These calculated values have been blurred a little, so none is exact

Compound, Space group, Case, Functional, Result
monoclinic HfO2, P21/c, "diffusion of interstitial titanium, monoclinic, q=+4", approximate DFT-r2SCAN, [1 0 1] migration barrier 2.92 eV
monoclinic ZrO2, P21/c, interstitial O next to interstitial O, approximate DFT-HSE06, "binding energy of the complex (O(i)[2-] + O(i)[2-] -> (O(i)–O(i))[4-], isolated defects minus complex) -0.06 eV"
sapphire (Al2O3), -, chlorine-on-oxygen substitution adjacent to a chlorine-on-oxygen substitution, approximate DFT-HSE06, "binding energy of the complex (Cl(O)[+] + Cl(O)[+] -> (Cl(O)–Cl(O))[2+], isolated defects minus complex) 0.26 eV"
α-quartz SiO2, P3221, germanium-on-silicon substitution adjacent to a gallium-on-silicon substitution, approximate DFT-HSE06, "binding energy of the complex (neutral defects, isolated defects minus complex) 0.57 eV"
c-Si, -, substitutional aluminum dopant adjacent to a substitutional aluminum dopant, approximate DFT-HSE06, "binding energy of the complex (neutral defects, isolated defects minus complex) 0.81 eV"
HfZrO4, Pc, "Mg on Hf's site next to Sc on Hf's site, an ordered alloy", approximate DFT-HSE06, "binding energy of the complex (Fermi energy at mid-gap, isolated defects minus complex) -0.45 eV"
4H-SiC, -, titanium-on-silicon substitution adjacent to antisite silicon on the carbon sublattice, approximate DFT-HSE06, "binding energy of the complex (Si(C)[+] + Ti(Si)[0] -> (Si(C)–Ti(Si))[+], isolated defects minus complex) 0.58 eV"